According to ML-r2SCAN with HSE06 band edges, a F substitutional on O in potassium thorium molybdenum oxide K4ThMo4O16 (C2/c, monoclinic) (remark: further charges may be stable) has an ε(1+/0) − Ev of 3.95 eV.

According to ML-HSE06+SOC, the Mg0.0625Cd0.9375Se/In0.9375Al0.0625As0.625P0.375 heterojunction on InP(001) (remark: this method failed a lab check) has a valence-band edge of Cd0.9375Mg0.0625Se above that of In0.9375Al0.0625As0.625P0.375 of -0.65 eV.

At the ML-r2SCAN+U level, TiNa3P3O9N (P1, triclinic) shows a CBM effective mass of 23.4 m0.

At the ML-r2SCAN+U level, the lithium barium ruthenium fluoride LiBaRuF6 (P2_1/c, monoclinic) shows an enthalpy of formation of -3.01 eV atom⁻¹.

According to ML-r2SCAN with hybrid band edges, amorphous Ho0.7Ta0.3O1.8 on GaN (remark: a learned potential made the glass; this method failed a lab check; 4f levels left out) has a conduction-band offset ΔEc (Ho0.7Ta0.3O1.8 relative to GaN) of 1.63 eV.

At the ML-DFT-r2SCAN level, HfSi3Tc2Ge2 (P-1, triclinic) (remark: without LO-TO splitting) shows a highest-frequency Γ mode without LO–TO splitting of 423 1/cm.

According to ML-DFT-r2SCAN, ZrPdSi3 (P2/m) has a shear modulus G of 69 GPa.

At the ML-DFT-r2SCAN level, a neutral Sc vacancy defect in Sc-Zr-In compound Sc4ZrIn3 (I4/mmm, tetragonal) (Sc-rich) shows a ΔEf of 1.41 eV.

According to ML-DFT-r2SCAN, the (11-20) surface of Ta4AlC3 (P63/mmc) has an E_vac − EF of 3.80 eV.

According to ML-DFT-r2SCAN, the lanthanum yttrium aluminum selenide LaYAl2Se6 (Ibca, orthorhombic) has an estimated E_gap of 1.98 eV.

According to ML-DFT-HSE06, Sc6SbAs2P3 (C2/m, monoclinic) has an estimated E_gap of 0.00 eV.

At the ML-DFT-r2SCAN level, TiZrAl4Mg2N8 (P1, triclinic) shows a bulk modulus of 172 GPa.

At the ML-DFT-r2SCAN level, Bi2GeSe4 (R-3m, rhombohedral) shows an electronic contribution to the dielectric constant from r2SCAN of 19.9.

According to ML-DFT-r2SCAN, NaBO2 (I-42d, tetragonal) (temperature: 300) has a mean κ_lat at 300 K with no phonon–isotope scattering (r2SCAN phonon BTE) of 11.7 W/(m·K).

According to an ML model of the study of adsorption in HSE06 (starting from r2SCAN's structures), the (101) surface of ScFeSn (Pnma) has a HSE06-calculated carbon adsorption energy ΔE_C of 1.86 eV.

At the ML-DFT-r2SCAN level, a-Zr49N51 (at.%) (remark: a learned potential made the glass) shows a mass density of 6.18 g cm⁻³.

According to ML-DFT-r2SCAN, a (100) slab of barium titanium oxide BaTiO3 (Pm-3m, cubic) (from the bulk band edges) has a valence band maximum below the vacuum level of 5.15 eV.

At the ML-r2SCAN+rVV10 level, a cubic IrP3(110)/monoclinic AlWO4(20-1) stack (remark: this method failed a lab check) shows a work of separation (WoS) of 1.06 J m⁻².

At the ML-r2SCAN+rVV10 level, the LaScO3(100)–Al(111) interface (remark: this method failed a lab check) shows an interfacial cleavage energy of 1.28 J m⁻².

At the ML-r2SCAN+rVV10 level, AuZrLiRbCs4I9 (P-1, triclinic) shows a valence-band hole effective mass of 4.5 m0.

According to ML-DFT-r2SCAN, the magnesium gallium aluminum oxide MgGaAlO4 (Imma, orthorhombic) has a valence-band hole effective mass of 2.08 m0.

At the ML-r2SCAN+rVV10 level, PdBi4Sn4Ni7Ba4 (P2_1/c, monoclinic) shows a bulk modulus of 67 GPa.

According to ML-r2SCAN+rVV10, an α-GaGeTe(0001)/α-Pt2Si(112) stack (remark: this method failed a lab check) has a work of separation (WoS) of 0.73 J m⁻².

According to ML-r2SCAN, quasi-harmonic to first order, the tungsten boride W3B4 (Immm, orthorhombic) has a direction-averaged linear expansion coefficient αL(300 K) computed with the r2SCAN functional of 5.9 10⁻⁶/K.

At the ML-DFT-HSE06 level, a (0001)-oriented Rb3HSe2O8 surface (R3, rhombohedral) (from the bulk band edges) shows a valence band maximum below the vacuum level of 6.56 eV.

According to ML-r2SCAN with HSE06's shift, a-(SiO2)0.74(Al2O3)0.156(HfO2)0.104 (remark: a learned potential made the glass; this method failed a lab check) has an estimated Tauc bandgap Eg of 6.39 eV.

According to ML-DFT-r2SCAN, the Ni(Bi) alloy at 700 K has a grain boundary segregation free energy of -1.15 eV.

At the ML-DFT-HSE06 level, the calcium yttrium copper oxide CaYCuO3 (P2_1/m, monoclinic) shows an enthalpy of formation of -2.61 eV atom⁻¹.

According to ML-DFT-r2SCAN, MgCu2IS4 (Pmn2_1, orthorhombic) has an orientation-averaged linear expansion coefficient α(300 K) of 12.2 10⁻⁶/K.

According to ML-DFT-r2SCAN, the tin molybdenum gallium carbide Sn4Mo2Ga3C3 (C2/c, monoclinic) has an estimated E_gap of 0.00 eV.

At the ML-DFT-r2SCAN level, a (001) slab of hafnium cobalt silicide HfCoSi (Pnma, orthorhombic) shows an E_vac − EF of 4.04 eV.

At the ML-DFT-r2SCAN level, a (11-20) slab of barium cesium bismuth oxide Ba3CsBiO6 (R-3c, rhombohedral) (from the bulk band edges) shows a valence band maximum below the vacuum level of 3.67 eV.